Estimates, from a fitted model

# ML-estimated bulk modulus [gigapascals]; ML-estimated average volume per atom [Å³]; ML-estimated rigidity modulus [GPa]; ML-estimated formation enthalpy [eV/atom]
GaFe2C 182 10.81 85 -0.07
Rb3CoMo4O15 (P21/c, monoclinic) 36.7 16.72 16.9 -2.04
K4CoN3O11 24.6 14.95 11.0 -1.11
CsTi3S6 36.0 23.2 21.9 -1.56
LuSnAu2 110 20.2 24.7 -0.67
La0.94Si0.25B1.75Ru3 205 13.81 91 -0.46
DyFeGe 101 18.34 52 -0.61
MnVC 214 10.16 125 -0.36
Ni4C 211 9.87 73 0.02
Na2ReO4 40.0 13.26 24.2 -1.94
Cu7Te0.8Se3.2 78 17.31 20.0 -0.17
Gd2CrCoO6 168 11.36 71 -2.87
NdMnAsO0.93F0.07 75 18.42 39.1 -2.06
Ta3Cu2Se4 (P-1, triclinic) 87 18.56 41.4 -0.63
Sr(HO)2 31.8 11.96 19.6 -2.01
Te0.2Mn0.8S2 (P42/mnm, tetragonal) 46.0 20.6 26.4 -0.59